Estimates, from a fitted model

# ML-estimated band gap energy [eV]; ML-estimated enthalpy of formation [eV/atom]; ML-estimated thermal conductivity [W/(cm K)]
AgGaEuS3: 2.30 -1.26 0.0096
CuSnGeTe3: 0.41 -0.17 0.0112
Ca6Er2Ti4O17: 3.74 -3.53 0.0181
B2Se3: 2.29 -0.23 0.087
EuTi0.85Sr0.15AgO4: 2.91 -2.70 0.0229
Rb3TbAgSb3Te8: 0.68 -0.70 0.00403
Bi8Li2Se13: 0.39 -0.45 0.0070
Se3Rh2: 0.53 -0.46 0.0399